- rhombohedral Ba3Cu2 [R-3c]: ML-r2SCAN resistivity times mean free path 42 ×10⁻¹⁶ Ω m²
- rhombohedral Ca10Sn12Y3Zn12 [R3]: ML-r2SCAN resistivity times mean free path 56 ×10⁻¹⁶ Ω m²